| compound | theory | remark | hole barrier [eV] |
|---|---|---|---|
| HfZrO4(001) [P-1] [baddeleyite (001)] with a NdGa2(10-11) [P6/mmm] overlayer | ML-r2SCAN+rVV10 with HSE06 band edges | this method failed a lab check; 4f levels left out | 4.41 |
| I4/mmm VNi3(001) on F-43m ZnS(110), fit 2 | ML-r2SCAN+rVV10 with HSE06 band edges | this method failed a lab check | 2.32 |
| Y3GaO6(110) [Cmc21] with an YAg(100) [Pm-3m] overlayer | ML-r2SCAN+rVV10 with HSE06 band edges | this method failed a lab check | 4.51 |
| HgCdTe2(001) [P-4m2] [zincblende (100)] with a Cr2AlC(0001) [P63/mmc] overlayer | ML-r2SCAN+rVV10 with HSE06 band edges | this method failed a lab check | 0.80 |